Estimates, from a fitted model

For each compound: ML-estimated heat of formation [eV per atom]; ML-estimated characteristic Debye temperature [kelvins]
TiTe₂H₄O₁₀, -1.48 458
Ag2CSeS2, -0.01 159
Ca₆NdO₆, -3.14 525
Ti₂SiRh₃, -0.89 405
SbH₃, 0.28 154
Hf₂Co, -0.35 210
Gd₄Y₃B₈Br₃O₂₁, -3.20 409
GaAgBr₄O₁₂, -0.24 239
Cs₂CuBr₂Cl₂, -1.58 122
MgS₂, -1.17 452
BiSe₀.₈₂S₀.₁₈I, -0.36 128
CaMg(GeO₃)₂, -2.60 519
HoFe₂H₇, -0.28 480
MnH₂, -0.12 528
CuP₀.₉₈As₀.₀₂O₅.₅H₄, -1.47 433
GaRh₂F₉, -2.12 371
cubic ZrTi₂ (Fd3̄m, No. 227), -0.03 287
La₀.₈₅Pr₀.₁₅H₁.₉, -0.71 336
TmP, -1.74 345
Sc₄IrS₈, -1.79 338
ZrRu3O8, -1.73 526
V₂C₅, -0.12 878
RbMg13, 0.01 353
K₂H₄Zn, -0.31 295